# Surrogate-model predictions for real and hypothetical materials (not calculations)

We ran ML-r2SCAN meta-GGA on the lithium magnesium silicide Li2MgSi (P-43m, cubic) (temp. 300 K) and found that its median group speed of heat-conducting phonon modes is 4.1 km s⁻¹.

We ran ML-r2SCAN meta-GGA on AgGaGeO4 (I-4, tetragonal) (temp. 300 K) and found that its median group speed of heat-conducting phonon modes is 1.9 km s⁻¹.

When the zirconium titanium tin oxide ZrTiSnO6 (P42nm, tetragonal) (temp. 300 K) is calculated with ML-r2SCAN meta-GGA, the median group speed of heat-conducting phonon modes is 3.7 km s⁻¹.

When NiMnAs2O7 (Cm, monoclinic) (temp. 300 K) is calculated with ML-r2SCAN+U, the median group speed of heat-conducting phonon modes is 2.6 km s⁻¹.

When the barium platinum oxide Ba2Pt3O8 (C2/m, monoclinic) (temp. 300 K) is calculated with ML-r2SCAN meta-GGA, the median group speed of heat-conducting phonon modes is 2.2 km s⁻¹.

We ran ML-r2SCAN meta-GGA on the cadmium manganese oxide CdMnO2 (I-42d, tetragonal) (temp. 300 K) and found that its median group speed of heat-conducting phonon modes is 2.2 km s⁻¹.

When Ba2YAlGaBiO8 (P1, triclinic) (temp. 300 K) is calculated with ML-r2SCAN meta-GGA, the median group speed of heat-conducting phonon modes is 2.3 km s⁻¹.

We ran ML-r2SCAN meta-GGA on SmAsSe (Pnma, orthorhombic) (temp. 300 K) and found that its median group speed of heat-conducting phonon modes is 2.1 km s⁻¹.

When the bismuth vanadium sulfide BiVS4 (I41/a, tetragonal) (temp. 300 K) is calculated with ML-r2SCAN meta-GGA, the median group speed of heat-conducting phonon modes is 1.7 km s⁻¹.

We ran ML-r2SCAN meta-GGA on SrSnP2O8 (P-3) (at 300 K) and found that its median group speed of heat-conducting phonon modes is 2.5 km s⁻¹.

When niobium oxytrifluoride (Cmcm, orthorhombic) (temp. 300 K) is calculated with ML-r2SCAN+rVV10, the median group speed of heat-conducting phonon modes is 3.7 km s⁻¹.

We ran ML-r2SCAN meta-GGA on AgAuP3 (C2/m) (at 300 K) and found that its median group speed of heat-conducting phonon modes is 2.0 km s⁻¹.

When the yttrium zinc titanium oxide Y2ZnTiO6 (P21/c, monoclinic) (temp. 300 K) is calculated with ML-r2SCAN meta-GGA, the median group speed of heat-conducting phonon modes is 3.4 km s⁻¹.

When ordered Hg0.25Mg0.75O (Cm, monoclinic) (temp. 300 K) is calculated with ML-r2SCAN meta-GGA, the median group speed of heat-conducting phonon modes is 2.6 km s⁻¹.

When ErLuO2(O2) (Cm, monoclinic) (temp. 300 K) is calculated with ML-r2SCAN meta-GGA, the median group speed of heat-conducting phonon modes is 2.8 km s⁻¹.

We ran ML-r2SCAN+U+rVV10 on TiSeCl (Pmmn) (at 300 K) and found that its median group speed of heat-conducting phonon modes is 2.5 km s⁻¹.

We ran ML-r2SCAN meta-GGA on the magnesium scandium vanadium oxide Mg2ScVO6 (P21/c, monoclinic) (temp. 300 K) and found that its median group speed of heat-conducting phonon modes is 3.9 km s⁻¹.

When Ba7Ti(BO3)6 (R-3, rhombohedral) (temp. 300 K) is calculated with ML-r2SCAN meta-GGA, the median group speed of heat-conducting phonon modes is 2.2 km s⁻¹.

We ran ML-r2SCAN+rVV10 on CdAl2O4 (I-4) (at 300 K) and found that its median group speed of heat-conducting phonon modes is 3.0 km s⁻¹.

When V2InSbO8 (P21/m) (at 300 K) is calculated with ML-r2SCAN meta-GGA, the median group speed of heat-conducting phonon modes is 2.3 km s⁻¹.

We ran ML-r2SCAN meta-GGA on the rubidium yttrium actinium telluride Rb3YAc2Te6 (C2/m, monoclinic) (temp. 300 K) and found that its median group speed of heat-conducting phonon modes is 1.4 km s⁻¹.

We ran ML-r2SCAN+rVV10 on yttrium sesquitelluride (R-3, rhombohedral) (temp. 300 K) and found that its median group speed of heat-conducting phonon modes is 1.7 km s⁻¹.

We ran ML-r2SCAN+rVV10 on the cesium cadmium selenide Cs2CdSe2 (Ibam, orthorhombic) (temp. 300 K) and found that its median group speed of heat-conducting phonon modes is 1.3 km s⁻¹.

When ordered In0.5Ga1.5S3 (Cm, monoclinic) (temp. 300 K) is calculated with ML-r2SCAN meta-GGA, the median group speed of heat-conducting phonon modes is 1.9 km s⁻¹.

When K2MnSe2 (Ibam) (at 300 K) is calculated with ML-r2SCAN+rVV10, the median group speed of heat-conducting phonon modes is 1.8 km s⁻¹.

We ran ML-r2SCAN meta-GGA on the hafnium titanium oxide HfTi2O6 (R3m, rhombohedral) (temp. 300 K) and found that its median group speed of heat-conducting phonon modes is 3.1 km s⁻¹.

We ran ML-r2SCAN meta-GGA on Cs3YInSbSe6 (Pnma) (at 300 K) and found that its median group speed of heat-conducting phonon modes is 1.4 km s⁻¹.

We ran ML-r2SCAN meta-GGA on Ba6PtHf5O18 (R-3m) (at 300 K) and found that its median group speed of heat-conducting phonon modes is 2.6 km s⁻¹.

When Al5At2Br3O5 (Pca21) (at 300 K) is calculated with ML-r2SCAN+rVV10, the median group speed of heat-conducting phonon modes is 2.0 km s⁻¹.

We ran ML-r2SCAN meta-GGA on KAgGeS3 (Pc) (at 300 K) and found that its median group speed of heat-conducting phonon modes is 1.7 km s⁻¹.

When trilithium phosphate (P42/n, tetragonal) (temp. 300 K) is calculated with ML-r2SCAN meta-GGA, the median group speed of heat-conducting phonon modes is 4.0 km s⁻¹.

We ran ML-r2SCAN+rVV10 on RbCuSiTe2Se (C2221, orthorhombic) (temp. 300 K) and found that its median group speed of heat-conducting phonon modes is 1.4 km s⁻¹.